Crystal	Symmetry	Case	Method	Remark	Result
monoclinic Nb$_{2}$Se(100) deposited on cubic carbon(110), lattice match 2	-	-	ML-r2SCAN+rVV10 with HSE06 band edges	this method failed a lab check	electron injection barrier 4.23 eV
ZrTi3H8Se3O	P63mc	-	ML-DFT-r2SCAN	-	hole eff. mass 0.68 m0
Ti3Ga3Fe6Si5	Cmcm	(041) surface	ML-DFT-r2SCAN	-	work function Φ 4.39 eV
Hg$_{x}$Zn$_{1-x}$Se (x = 0.3125)/Al$_{0.9375}$Ga$_{0.0625}$As$_{0.375}$Sb$_{0.625}$ heterojunction, coherently strained to (001)-oriented InAs	-	-	ML-HSE06 with spin–orbit coupling	this method failed a lab check	E$_{c}$(second layer) - E$_{c}$(first layer) 1.04 eV
film of orthorhombic Ba$_{2}$ZnSb$_{2}$(110) on hexagonal InGaO$_{3}$(0001)	-	-	ML-r2SCAN+rVV10 with HSE06 band edges	-	E$_{v}$(film) - E$_{v}$(substrate) 3.77 eV
K4NaSi24H25	I4/mmm	at 300 K	ML-DFT-r2SCAN	-	monoisotopic lattice thermal conductivity 1.40 W m-1 K-1
silicon dioxide	P3$_{2}$21, No. 154	substitutional nitrogen impurity at the oxygen site	ML-DFT-r2SCAN	further charges may be stable	(-/0) acceptor level above the valence band 3.68 eV
MgAs$_{8}$N$_{14}$	Amm2, No. 38	-	ML-r2SCAN+rVV10	-	bulk modulus 94 GPa
MgGe$_{4}$Te$_{3}$S$_{2}$	R3m, No. 160	-	ML-r2SCAN and r2SCAN+rVV10	-	electronic dielectric constant 22.0
(10$\bar{1}$0)-oriented Al$_{3}$Ru surface	P6$_{3}$/mmc, No. 194	-	ML-RPBE	-	S adsorption energy (RPBE) -1.50 eV
Fr2SrF4	Pbam, #55	-	ML-optB86b-vdW	-	formation enthalpy -3.25 eV atom⁻¹
(11$\bar{2}$0)-oriented V$_{3}$MnCu$_{2}$S$_{8}$ surface	R$\bar{3}$m, No. 166	-	ML-r2SCAN+rVV10	-	surface energy σ 0.85 J m⁻²
Ca$_{2}$Mg$_{2}$SbAsO	P$\bar{1}$, No. 2	-	ML-r2SCAN+rVV10	-	hole eff. mass 0.43 m0
germanium(IV) sulfide	I$\bar{4}$2d, No. 122	substitutional nitrogen impurity at the sulfur site	ML-DFT-HSE06	further charges may be stable	(0/+) donor level above the valence band 0.39 eV
AlAs$_{1-x}$Sb$_{x}$ (x = 0.25)/Al$_{0.125}$Ga$_{0.875}$As$_{0.5}$P$_{0.5}$ heterojunction, coherently strained to (001)-oriented AlP$_{0.875}$Sb$_{0.125}$	-	-	ML-HSE06 with spin–orbit coupling	this method failed a lab check	E$_{c}$(second layer) - E$_{c}$(first layer) 0.47 eV
(001)-oriented Mn$_{2}$Si$_{3}$O$_{8}$ surface	C2/m, No. 12	-	ML-DFT-r2SCAN	-	energy of adsorption of H$_{2}$O (r²SCAN meta-GGA) -1.08 eV
Zr2Nb8Zn6AgIr4Pd3	P3m1	-	ML-DFT-r2SCAN	-	predicted band-gap energy 0.00 eV
Ni$_{3}$Cd$_{2}$TiRb$_{2}$Se$_{8}$	C2/m, No. 12	-	ML-HSE06 with spin-orbit coupling where it matters, averaged at 300 K, over all directions	-	⟨m$_{h}$*⟩ (HSE06) 1.17 m0
Rh$_{3}$GaB	Pm$\bar{3}$m, No. 221	-	ML-DFT-r2SCAN	-	formation enthalpy -0.39 eV atom⁻¹
(100)-oriented cobalt triantimonide skutterudite surface	-	-	ML-RPBE	-	N adsorption energy (RPBE) 1.26 eV
(101)-oriented CaSnAs$_{2}$O$_{8}$ surface	P$\bar{1}$, No. 2	-	ML-DFT-r2SCAN	-	surface energy σ 0.68 J m⁻²
Ir$_{4}$Hf$_{3}$Si	Pmmm, No. 47	-	ML-DFT-r2SCAN	-	free-carrier plasma frequency 4.56 eV
ThSi2N4	Pnma	(001) surface	ML-DFT-r2SCAN	-	ionisation energy 4.88 eV
melt-quenched amorphous tantalum-hydrogen (37 at.% Ta and 63 at.% H, mass density 1.760 g cm⁻³)	-	-	ML-r2SCAN+rVV10	a learned potential made the glass	modulus of elasticity in tension 127 GPa
Ta4SbSe8	R-3m	-	ML-DFT-r2SCAN	-	formation enthalpy -0.78 eV atom⁻¹
YGaS$_{3}$	P$\bar{3}$m1, No. 164	temperature: 300	ML-r2SCAN+rVV10	-	isotropic average of the lattice thermal conductivity tensor at 300 K without isotopic disorder (phonon Boltzmann equation, r2SCAN meta-GGA) 8.1 W m-1 K-1
Cd$_{3}$Pt$_{2}$Ho$_{2}$	P$\bar{3}$m1, No. 164	-	ML-DFT-r2SCAN	-	free-carrier plasma frequency 4.31 eV
SrPbZnWO6	I-4	-	ML-DFT-r2SCAN	-	formation enthalpy -2.23 eV atom⁻¹
gallium arsenide/AlAs$_{1-x}$P$_{x}$ (x = 0.9375) heterojunction, coherently strained to (001)-oriented GaP	-	-	ML-HSE06 with spin–orbit coupling	this method failed a lab check	E$_{c}$(second layer) - E$_{c}$(first layer) -0.55 eV
VPd$_{2}$/aluminum nitride (000$\bar{1}$) interface	-	-	ML-DFT-r2SCAN	-	interfacial energy per unit area (γ$_{int}$) 2.08 J m⁻²
Cr in the Ni matrix (T = 550 K)	-	-	ML-DFT-r2SCAN	-	Gibbs free energy of grain boundary segregation -0.18 eV
GaIn$_{3}$O$_{6}$	R$\bar{3}$, No. 148	substitutional carbon impurity at the oxygen site	ML-r2SCAN with HSE06 band edges	further charges may be stable	(0/+) donor level above the valence band 2.63 eV